Estimates for ideal, clean interfaces

- Cmcm YSi(001) on P63/mmc SrIn2P2(0001): ML-r2SCAN+rVV10 (remark: this method failed a lab check: work of separation) work of separation 1.71 J/m²
- Rh(001)/Y₂SiO₅(001): ML-r2SCAN+rVV10 (remark: this method failed a lab check: a work of adhesion's change between two substrates) work of separation 1.3 J/m²
- NiS(101̄1) (R3m)/BaSnO₃(100) (Pm3̄m) interface: ML-r2SCAN+rVV10 (remark: this method failed a lab check: work of separation) work of separation 0.96 J/m²
- Ba₂TiO₄(001) (P2₁/c)/FeSi₂(110) (Cmce) interface: ML-r2SCAN+rVV10 work of separation 1.33 J/m²
- Ag₃PO₄(110) (P4̄3n)/ScNiBi(110) (F4̄3m) interface: ML-r2SCAN+rVV10 work of separation 1.98 J/m²
- Pm-3n Nb3Au(110) on Cmc21 Ge2ON2(110): ML-r2SCAN+rVV10 (remark: this method failed a lab check: work of separation) work of separation 3.49 J/m²
- NiAs(101̄0) (P6₃/mmc)/In₄Te₃(010) (Pnnm) interface: ML-r2SCAN+rVV10 (remark: this method failed a lab check: work of separation) work of separation 0.41 J/m²
- LiZn(100) (Fd3̄m)/Ca(100) (Fm3̄m) interface: ML-r2SCAN+rVV10 work of separation 1.2 J/m²
- TmMg(110) (Pm3̄m)/Ta₂N(112̄1̄) (P3̄1m) interface: ML-r2SCAN+rVV10 work of separation 3.13 J/m²
- Th(110) (Fm3̄m)/AcH₂(110) (Fm3̄m) interface: ML-r2SCAN+rVV10 work of separation 1.46 J/m²
- Co(110) (Fm3̄m)/Cu₃VS₄(110) (P4̄3m) interface: ML-r2SCAN+rVV10 (remark: this method failed a lab check: work of separation) work of separation 2.15 J/m²
- Fddd TiGe2(010) on Fddd TiSi2(010): ML-r2SCAN+rVV10 work of separation 2.83 J/m²